Estimated by a model fitted to DFT

ML-predicted DFT-HSE06 gives a nearest-neighbor Al<sub>W</sub>–Ti<sub>W</sub> pair in 2H-tungsten diselenide (remark: shallow levels aren't counted) a (0/−) CTL above the VBM of 0.25 eV.
estimated DFT-HSE06 predicts that interstitial C next to interstitial Co in theta-Al2O3 (space group C2/m) (remark: shallow levels aren't counted) has a (+/0) CTL above the VBM of 4.07 eV.
ML-predicted DFT-HSE06 gives Y on Zr's site next to interstitial Na in monoclinic ZrO2 (space group P21/c) a pair binding energy for Fermi level at the host's own trapped hole's level (positive if bound) of 0.04 eV.
ML-estimated DFT-HSE06 gives a nearest-neighbor C<sub>O</sub>–P<sub>Zr</sub> pair in ZrSiO<sub>4</sub> (zirconium silicate) (space group I4<sub>1</sub>/amd, no. 141) (remark: shallow levels aren't counted) a (3+/+) CTL above the VBM of 2.95 eV.
ML-DFT-HSE06 gives a nearest-neighbor B<sub>Si</sub>–K<sub>i</sub> pair in Si (silicon) a pair binding energy for B<sub>Si</sub><sup>-</sup> + K<sub>i</sub><sup>+</sup> ⇌ (B<sub>Si</sub>-K<sub>i</sub>)<sup>0</sup> (positive if bound) of 0.35 eV.
ML-predicted DFT-HSE06 predicts that a nearest-neighbor Zn<sub>Al</sub>–Zn<sub>Al</sub> pair in AlN (aluminum nitride) has a pair binding energy for Zn<sub>Al</sub><sup>-</sup> + Zn<sub>Al</sub><sup>-</sup> ⇌ (Zn<sub>Al</sub>-Zn<sub>Al</sub>)<sup>2-</sup> (positive if bound) of -0.6 eV.
ML-DFT-r2SCAN gives As migration by the interstitial mechanism in HfO2 (space group Pca21) (polar orthorhombic, charge +1) a migration barrier of 1.35 eV.
ML-estimated DFT-HSE06 gives Te<sub>i</sub> diffusion in β-gallium oxide (space group C2/m, no. 12) (q=+2) a migration barrier of 0.68 eV.
ML-DFT-HSE06 gives a nearest-neighbor N<sub>O</sub>–Cu<sub>i</sub> pair in α-quartz silica (space group P3<sub>2</sub>21, no. 154) a pair binding energy for N<sub>O</sub><sup>-</sup> + Cu<sub>i</sub><sup>+</sup> ⇌ (N<sub>O</sub>-Cu<sub>i</sub>)<sup>0</sup> (positive if bound) of 2.01 eV.
surrogate DFT-HSE06 predicts that a nearest-neighbor Cl<sub>i</sub>–K<sub>i</sub> pair in 4H-silicon carbide (space group P6<sub>3</sub>mc, no. 186) (remark: shallow levels aren't counted) has a (2+/0) CTL above the VBM of 1.94 eV.
ML-DFT-r2SCAN gives Li migration by the vacancy mechanism in Sc2O3 (space group Ia-3) (bixbyite, on Sc's site, paired with a vacancy of Sc, charge -5) a migration barrier of 1.93 eV.
surrogate DFT-HSE06 gives a nearest-neighbor La<sub>In</sub>–S<sub>O</sub> pair in bixbyite indium oxide (space group Ia-3, no. 206) (remark: shallow levels aren't counted) a (6+/4+) CTL below the CBM of 1.93 eV.
surrogate DFT-HSE06 predicts that a nearest-neighbor Ca<sub>Ga</sub>–Mn<sub>i</sub> pair in GaN (gallium nitride) has a pair binding energy for neutral pair from neutral constituents (positive if bound) of 2.75 eV.
ML-estimated DFT-r2SCAN predicts that F<sub>i</sub> diffusion in Pt (platinum) has a migration barrier of 0.99 eV.
ML-DFT-HSE06 gives a nearest-neighbor Mn<sub>Zn</sub>–V<sub>S</sub> pair in zincblende zinc sulfide a pair binding energy for neutral pair from neutral constituents (positive if bound) of 0.64 eV.
ML-estimated DFT-HSE06 gives Si on Ge's site next to interstitial C in alpha-quartz GeO2 (space group P3121) a pair binding energy for neutral pair from neutral constituents (positive if bound) of 0.44 eV.